README: all listed values are machine-learned estimates of what the stated method would give and should not be cited as calculations or measurements. Some random noise has been added.

We report the surrogate r2SCAN work of separation (relaxed separated slabs minus the joined interface, per unit area, with the impurity on its preferred side) for W(110) on NbN(110) (rock salt structure) with 7.3e14 atoms/cm² of O trapped beneath the film (remark: not checked against measurements) as 1.9 J/m².
Entry for Cl at an interstitial site in the interfacial region of WGe2/Si(110) (remark: an idealized interface): surrogate r2SCAN segregation energy (negative when the best interface site is more stable than a site inside the semiconductor) = -3.9 eV.
In the surrogate HSE06 description of Li at an interstitial site adjacent to a single Zr vacancy in HfZrO4 (Pc), the neutral-pair binding energy is 6.1 eV.
Within the surrogate r2SCAN approximation, the work of separation after relaxation for Ir(111) deposited over Cl impurities at 2.9e14 cm⁻² on ZnGa2O4(001) (spinel structure) (remark: not checked against measurements) takes the value 0.1 J/m².
For a substitutional Sr atom next to Zn at an interstitial site in Ge, surrogate HSE06 gives the association energy (energy released on pairing, with all species neutral) as 2.8 eV.
The pairwise binding energy obtained with surrogate HSE06 for Te on the Si sublattice adjacent to Mo at an interstitial site in silicon (remark: all defects neutral) is 0.31 eV.
The interstitial trapping energy (energy before capture minus energy after, neutral charge states throughout) for a cluster of two N substituted next to a vacancy in Ge with the Cu_i defect attached, according to surrogate HSE06, is 2.7 eV.
Next is Pt(001) on Si3N4(0001) (β-silicon nitride structure) with a sheet density of 6.7e14 F atoms per cm² trapped beneath the film (remark: not checked against measurements), where surrogate r2SCAN puts the relaxed separation work at about 0.5 J/m2.
The predicted segregation energy (best interface site versus semiconductor bulk, negative values favour pile-up) for a substitutional C atom placed at the NiSi2 (fluorite type)-on-Ge(111) interface (remark: an idealized interface), using surrogate r2SCAN, is about 0.8 eV.
Property: binding energy (neutral pair relative to its separate neutral parts, positive if bound); system: the product of an extra Al atom between lattice sites falling into an empty Ce lattice site in fluorite CeO2; surrogate HSE06 value: about 6.7 eV.
If surrogate HSE06 is used for Se substituting for O and substitutional Pt on the N site on neighbouring sites in Si2N2O (Cmc21), the resulting neutral complex binding energy is 0.5 eV.
The pair dissociation energy (energy needed to split the neutral pair into isolated neutral defects) for the nearest-neighbour configuration of the Li-on-Si substitution and Ni at an interstitial site in SiGe, ordered as zinc blende (the real alloy is random), according to surrogate HSE06, is 1.81 eV.
Surrogate r2SCAN puts the segregation energy for an extra H atom between lattice sites at an interface site in the Zr5Ge3/Si(111) stack (remark: an idealized interface) at -1.2 eV.
The relaxed work of separation (cost per unit area of detaching the film, with the impurity on the more favourable face) obtained with surrogate r2SCAN for the In(101)-on-Ni2Si(210) (Co2Si structure) interface carrying C at a coverage of 1.33 ML (remark: not checked against measurements) is 0.74 J/m2.
[surrogate HSE06] The interstitial trapping energy (energy before capture minus energy after, neutral charge states throughout) for the Mo_i defect held at a single SnV defect in Si is 2.2 eV.
For an interstitial vanadium atom and F substituting for Si in adjacent positions in the Si (Fd-3m) lattice, the neutral binding energy (referenced to the two isolated neutral defects, positive if pairing is favoured) at the surrogate HSE06 level of theory is 2.8 eV.
Applied to the TaRu/Si(111) heterointerface hosting As on a host lattice site (remark: an idealized interface), surrogate r2SCAN gives the interfacial segregation energy as about -0.7 eV.
For reference, the surrogate HSE06 defect-defect binding energy for one Ta atom in an interstitial position in the first coordination shell of Se occupying one Si site in SiGe, ordered as zinc blende (the real alloy is random) (remark: all defects neutral) is 0.8 eV.
